# Surrogate-model predictions for known or invented materials (not simulated directly)

- barium sulfide Ba2S in P-3m1, no. 164: ML-r2SCAN+D4 shear modulus μ 6 GPa
- amorphous In39Zn31Sn19W11 oxide: ML-r2SCAN+rVV10 (remark: a learned potential made the glass) Young's modulus E 100 GPa
- Ti2CCl2 contact to zirconium nitride chloride monolayer: ML-r2SCAN+rVV10 with HSE06 band edges (remark: this method failed a lab check) n-type barrier height 0.3 eV
- amorphous La47Ti31Ag17Hf5 oxide: ML-r2SCAN with HSE06's shift (remark: a learned potential made the glass; this method failed a lab check) estimated band gap energy by the Tauc method 4.1 eV
- potassium sodium zinc oxide KNaZnO2 in C2/c, no. 15: ML-r2SCAN meta-GGA (remark: without LO-TO splitting) highest-frequency Γ mode without LO–TO splitting 561 cm-1
- Rb4GeO4 in P2_1/c, no. 14: ML-r2SCAN meta-GGA shear modulus μ 13 GPa
- Ti0.72Ca0.22W0.06 glass: ML-r2SCAN meta-GGA (remark: a learned potential made the glass) energy of formation ΔEf 0.3 eV atom⁻¹
- amorphous Si0.6Al0.4O1.1N0.47 on monolayer WS2: ML-r2SCAN with hybrid band edges (remark: a learned potential made the glass; this method failed a lab check) electron barrier height 2.0 eV
- Rh(SH)S in R3m, no. 160, (10-14) surface: ML-r2SCAN+rVV10 valence band maximum below the vacuum level 5.5 eV
- La-Cu-Al compound LaCu2Al in P6_3/mmc, no. 194, (0001) surface: ML-BEEF-vdW, on RPBE's structures E_ads of OOH (BEEF-vdW) 1.2 eV
- crystalline PdRe on an a-ZrO2 substrate, interfacial oxygen 4.5 nm⁻²: ML-r2SCAN meta-GGA (remark: a learned potential made the glass; this method failed a lab check) effective metal work function 5.0 eV
- yttrium monoselenide (100) [Fm-3m] on lanthanum lutetium oxide (100) [Pnma]: ML-r2SCAN+rVV10 with HSE06 band edges (remark: this method failed a lab check) n-type barrier height 2.0 eV
- BeSnSi2As2 in Cmc21, (100) surface: ML-r2SCAN meta-GGA valence band maximum below the vacuum level 4.9 eV
- CuSn2In3 in Cc, (310) surface: ML-r2SCAN meta-GGA specific surface energy 0.5 J m⁻²
- thallium nickel fluoride Tl2Ni3F8 in R-3m, no. 166: ML-GW (G0W0@r2SCAN) estimated bandgap 5.2 eV
- thallium cadmium fluoride TlCd2F5 in Cmcm, no. 63, vacant cadmium site: ML-r2SCAN with HSE06 band edges (remark: further charges may be stable) (0/-1) thermodynamic transition level above the valence band edge 1.2 eV
- rock salt-type scandium nitride (001) covered by niobium(110): ML-r2SCAN+rVV10 (remark: this method failed a lab check) ideal work of separation (W_sep) 2.1 J m⁻²
- Sr7GeN6 in Pbcn, C on N's site: ML-HSE06 hybrid DFT (remark: further charges may be stable) (0/-1) thermodynamic transition level above the valence band edge 1.4 eV
- Ta0.68B0.17Al0.15 glass: ML-r2SCAN meta-GGA (remark: a learned potential made the glass) gravimetric density 13.6 g cm⁻³
- mercury lead antimonide HgPb2Sb2 in I4/mmm, no. 139: ML-r2SCAN meta-GGA plasma frequency 5.1 eV
- PbTixGe1−xO3 (x = 0.25)–KxAg1−xSbO3 (x = 0.5) heterointerface, strained to CaHfO3 (001): an ML model of a dielectric-dependent hybrid with spin–orbit coupling (remark: this method failed a lab check) conduction band offset Ec(K0.5Ag0.5SbO3) − Ec(PbTi0.25Ge0.75O3) -1.8 eV
- magnesium thorium oxide Mg2ThO4 in Pbca, no. 61, temperature: 300: ML-r2SCAN meta-GGA isotopically pure average lattice thermal conductivity at room temperature (r2SCAN, BTE) 3 W/m·K
- lithium gallium molybdenum oxide LiGaMo2O8 in P2/c, no. 13: ML-r2SCAN meta-GGA static dielectric constant ε0 18
- VCrP2O8 in Cmcm, no. 63, T = 300 K: ML-r2SCAN+U lattice thermal conductivity κ_pure of isotopically pure material 19 W/m·K
- C5H4BeN2O5 in P2_1/c, no. 14: ML-HSE06 hybrid DFT estimated bandgap 3.8 eV
- Sc-Ni-Au compound Sc3NiAu2 in P4/mmm, no. 123: ML-r2SCAN meta-GGA plasma frequency 5.6 eV
- gold in aluminum at 400 K: ML-r2SCAN meta-GGA ΔG_seg at grain boundaries -0.5 eV
- dinickel boride/H-terminated diamond(110) stack: ML-r2SCAN with HSE06 band edges (remark: this method failed a lab check) n-type barrier height 4.9 eV
- Ba3CaScSn2As2P2 in P-3m1, no. 164: ML-HSE06 hybrid DFT estimated bandgap 0.0 eV
- Hf0.51Mg0.49Ox glass: ML-r2SCAN meta-GGA (remark: a learned potential made the glass) ε(0) 16
- amorphous Co72B21Nb7: ML-r2SCAN meta-GGA (remark: a learned potential made the glass; the modulus is about 15% above a fully relaxed glass's) Young's modulus E 185 GPa
- BL Ac2Te2S: ML-r2SCAN+rVV10 (remark: this method failed a lab check) interfacial work of separation 0.29 J m⁻²